Machine-learning estimates, not calculations

1. hexagonal Tm(0001) deposited on cubic SrO(100): ML-r2SCAN+rVV10 (remark: this method failed a lab check: work of separation) work of separation W_sep 1.26 J/m2
2. orthorhombic NdScO3(100) deposited on hexagonal LiO(10-12): ML-r2SCAN+rVV10 work of separation W_sep 1.69 J/m2